# Learned estimates of DFT results for real and hypothetical materials

Within ML-r²SCAN+rVV10, Y3N2Al [No. 164] is found to have a transverse sound speed of 3.80 km/s.
Sc8In6Co2AgGe3 [Cmcm] was studied in ML-r²SCAN, where its transverse sound speed equals 2.83 km/s.
CaPt [No. 12] was studied in ML-r²SCAN, where its transverse sound speed equals 1.81 km/s.
Within ML-r²SCAN, NaTb7Ho7AlIn14O44 [No. 2] is found to have a transverse sound speed of 2.90 km/s.